A fitted model's guesses for possibly hypothetical materials (not calculations).

crystal; space group; system; functional; formation energy [eV]
SrPt2Sn2; I212121; neutral Sn vacancy, Sn-rich; ML-DFT (r2SCAN); 1.61
Ba4Sr6Mg5Sn5Se20; P2/m; neutral Se vacancy, Se-rich; ML-r²SCAN+rVV10; 3.31
half-Heusler CoSbV; -; neutral vanadium vacancy (Vac_V), in the vanadium-rich limit; ML-DFT (r2SCAN); 0.36
BiHg2Se; No. 164; neutral Se vacancy (V_Se), in the selenium-rich limit; ML-r²SCAN+rVV10; 1.32
Dy2K3LaTe6; No. 12; neutral La vacancy (V_La), in the lanthanum-rich limit; ML-r²SCAN+rVV10; 7.69
cobalt ferrite; No. 227; neutral O vacancy (V_O), in the oxygen-rich limit; ML-r²SCAN+U; 4.47
Hf4NbN4; I4/m; neutral N vacancy, N-rich; ML-DFT (r2SCAN); 3.78
iodopyromorphite (IO12P3Pb5); -; neutral O vacancy (V_O), in the oxygen-rich limit; ML-DFT (r2SCAN); 4.48
zinc aluminate; No. 227; neutral O vacancy (V_O), in the oxygen-rich limit; ML-DFT (r2SCAN); 6.30
La2NiSb3As3Rh6; P4/nmm; neutral Rh vacancy, Rh-rich; ML-DFT (r2SCAN); 0.50
Al3Gd; No. 194; neutral Gd vacancy (V_Gd), in the gadolinium-rich limit; ML-DFT (r2SCAN); 3.36
Bi8MnNi2Rh4Y4; No. 2; neutral Mn vacancy (V_Mn), in the manganese-rich limit; ML-DFT (r2SCAN); 0.23